- TaBiO$_4$ (P-1), interstitial hydrogen: an ML model of the study of a defect (r2SCAN, against HSE06's band edges) (remark: further charges may be stable) mid-gap defect formation energy in the most favourable chemical-potential limit 0.36 eV